formula; space group; theory; effective mass (holes) [m_0]
CsZn2(BO3)Br2; R32; ML-r²SCAN; 2.61